Surrogate-model predictions

Task: estimate the surrogate r²SCAN+rVV10 result for monoclinic Gd3BiO3(20-1) covered by α-CaF2(111).
Answer: work of separation 1.19 J/m²

Task: estimate the surrogate r²SCAN+rVV10 result for hexagonal YCu5(0001) covered by orthorhombic Zr3AlN(001).
Answer: work of separation 3.05 J/m²

Q: What does surrogate r²SCAN+rVV10 give for tetragonal Ni3P(100) covered by hcp Er(0001)?
A: The work of separation is 3.92 J/m².

Task: estimate the surrogate r²SCAN+rVV10 result for I41/amd CaCrO4(100) on P21/m V2O5(001).
Answer: work of separation 0.43 J/m²

Q: What does surrogate r²SCAN+rVV10 give for Fm-3m Ir(110) on Pnma NiGe(001)?
A: The work of separation is 3.95 J/m².

Task: estimate the surrogate r²SCAN+rVV10 result for P63/mmc Zr2InN(10-10) on R-3m Th3N4(0001) (remark: this method failed a lab check: work of separation).
Answer: work of separation 1.51 J/m²

Task: estimate the surrogate r²SCAN+rVV10 result for rhombohedral LaAlO3(11-20) covered by α-BaCu2Se2(001).
Answer: work of separation 1.03 J/m²

Q: What does surrogate r²SCAN+rVV10 give for CrB-type NiB(110) covered by TaN(10-10) [P-62m]?
A: The work of separation is 4.19 J/m².

Q: What does surrogate r²SCAN+rVV10 give for t-HfO2(001) covered by full-Heusler Co2MnSn(111) (remark: this method failed a lab check: work of separation)?
A: The work of separation is 1.84 J/m².

Task: estimate the surrogate r²SCAN+rVV10 result for cubic SrF2(111) covered by cubic TaIr3(111) (remark: this method failed a lab check: work of separation).
Answer: work of separation 0.73 J/m²

Q: What does surrogate r²SCAN+rVV10 give for hexagonal CdS(0001)A covered by hexagonal LaGa2(0001) (remark: this method failed a lab check: work of separation)?
A: The work of separation is 2.22 J/m².

Q: What does surrogate r²SCAN+rVV10 give for Pm-3m TbMg(110) on P4/mmm MnPt(110)?
A: The work of separation is 3.16 J/m².

Q: What does surrogate r²SCAN+rVV10 give for Pm-3m MgAg(110) on C2/m CoGe(100)?
A: The work of separation is 2.29 J/m².

Task: estimate the surrogate r²SCAN+rVV10 result for rhombohedral MgAl2Se4(0001) covered by anti-Ruddlesden-Popper Na4OI2(001).
Answer: work of separation 0.19 J/m²

Task: estimate the surrogate r²SCAN+rVV10 result for orthorhombic PtO2(110) covered by cubic MgAu(110) (remark: this method failed a lab check: work of separation).
Answer: work of separation 3.2 J/m²

Task: estimate the surrogate r²SCAN+rVV10 result for Fd-3m Pd13Te3(100) on P42/mnm NiF2(110) (remark: this method failed a lab check: work of separation).
Answer: work of separation 0.9 J/m²

Q: What does surrogate r²SCAN+rVV10 give for cubic YZn(110) covered by rhombohedral LiPb(11-20)?
A: The work of separation is 1.75 J/m².

Task: estimate the surrogate r²SCAN+rVV10 result for Ni(111) bonded to rhenium diboride-type ReB2(11−20) (remark: this method has passed no lab check, and failed one on pairs that react).
Answer: work of separation 4.77 J/m²

Q: What does surrogate r²SCAN+rVV10 give for I41/amd Sn(110) on R-3m KErTe2(10-11) (remark: this method failed a lab check: work of separation)?
A: The work of separation is 0.44 J/m².

Q: What does surrogate r²SCAN+rVV10 give for cubic CeO2(111) covered by tetragonal SnO(001)?
A: The work of separation is 0.33 J/m².

Q: What does surrogate r²SCAN+rVV10 give for spinel ZnCr2O4(110) covered by tetragonal ZnSnAs2(110)?
A: The work of separation is 1.3 J/m².

Q: What does surrogate r²SCAN+rVV10 give for R-3c Ti2O3(11-20) on P63/mmc Tl(0001)?
A: The work of separation is 0.51 J/m².

Q: What does surrogate r²SCAN+rVV10 give for zircon-type YVO4(110) covered by orthorhombic CaTi2O4(001) (remark: this method failed a lab check: work of separation)?
A: The work of separation is 1.33 J/m².

Task: estimate the surrogate r²SCAN+rVV10 result for orthorhombic BaBr2(100) covered by anosovite-type Ta3N5(001).
Answer: work of separation 0.5 J/m²